Machine-learning estimates, not calculations

At the ML-DFT-HSE06 level, La on Be's site next to Lu on Be's site in wurtzite BeO (space group P63mc) (remark: shallow levels aren't counted) shows a (0/2+) level relative to the valence band maximum of 7.09 eV.

At the surrogate DFT-HSE06 level, a defect pair of a Zr atom occupying a Zn lattice site and a Ti atom occupying a Zn lattice site in zinc blende ZnS (space group F-43m) (remark: shallow levels aren't counted) shows a (+/2+) level relative to the valence band maximum of 2.26 eV.

At the ML-estimated DFT-HSE06 level, interstitial Cl next to interstitial Fe in α-Al2O3 (space group R-3c) (remark: shallow levels aren't counted) shows a (+/2+) level relative to the valence band maximum of 2.96 eV.

At the ML-predicted DFT-HSE06 level, Ge on Zr's site next to interstitial N in monoclinic ZrO2 (space group P21/c) (remark: shallow levels aren't counted) shows a (−/+) level relative to the valence band maximum of 2.63 eV.

According to estimated DFT-HSE06, a defect pair of an interstitial Li atom and an interstitial Cu atom in anatase (TiO<sub>2</sub>) (remark: shallow levels aren't counted) has a (2+/3+) level relative to the valence band maximum of 1.92 eV.

According to ML-predicted DFT-HSE06, a defect pair of an interstitial Cu atom and a Cl atom occupying an O lattice site in wurtzite ZnO (remark: shallow levels aren't counted) has a (2+/3+) level relative to the valence band maximum of 0.35 eV.

At the ML-estimated DFT-HSE06 level, a defect pair of a Zr atom occupying a Si lattice site and a Lu atom occupying a Si lattice site in β-Si<sub>3</sub>N<sub>4</sub> (remark: shallow levels aren't counted) shows a (2−/−) level relative to the valence band maximum of 4.81 eV.

At the estimated DFT-HSE06 level, a defect pair of an interstitial Mn atom and antisite O on the Sc sublattice in C-type Sc<sub>2</sub>O<sub>3</sub> (remark: shallow levels aren't counted) shows a (4−/3−) level relative to the valence band maximum of 5.12 eV.

At the ML-estimated DFT-HSE06 level, a defect pair of an interstitial Li atom and an interstitial Co atom in monoclinic HfO<sub>2</sub> (space group P2<sub>1</sub>/c) (remark: shallow levels aren't counted) shows a (2+/3+) level relative to the valence band maximum of 2.53 eV.

At the ML-predicted DFT-HSE06 level, a defect pair of substitutional Pd and substitutional Ca in diamond-cubic Ge (remark: shallow levels aren't counted) shows a (−/0) level relative to the valence band maximum of 0.31 eV.

At the ML-DFT-HSE06 level, a defect pair of a W atom occupying a Ga lattice site and a S atom occupying an O lattice site in β-Ga<sub>2</sub>O<sub>3</sub> (space group C2/m) (remark: shallow levels aren't counted) shows a (+/2+) level relative to the valence band maximum of 2.29 eV.

According to ML-estimated DFT-HSE06, a defect pair of a Si atom occupying an As lattice site and a Re atom occupying a Ga lattice site in zinc blende GaAs (space group F-43m) (remark: shallow levels aren't counted) has a (0/+) level relative to the valence band maximum of 0.63 eV.

At the surrogate DFT-HSE06 level, Bi on C's site next to F on C's site in C (space group Fd-3m) (remark: shallow levels aren't counted) shows a (−/0) level relative to the valence band maximum of 3.52 eV.

According to estimated DFT-HSE06, a defect pair of an interstitial Mn atom and a Hf atom occupying an Al lattice site in wurtzite AlN (space group P6<sub>3</sub>mc) (remark: shallow levels aren't counted) has a (+/2+) level relative to the valence band maximum of 2.46 eV.

According to surrogate DFT-HSE06, a defect pair of a N vacancy and an Y atom occupying a Ga lattice site in wurtzite GaN (space group P6<sub>3</sub>mc) (remark: shallow levels aren't counted) has a (−/0) level relative to the valence band maximum of 3.1 eV.

According to ML-predicted DFT-HSE06, C on N's site next to Y on B's site in BN (space group F-43m) (remark: shallow levels aren't counted) has a (2+/3+) level relative to the valence band maximum of 0.08 eV.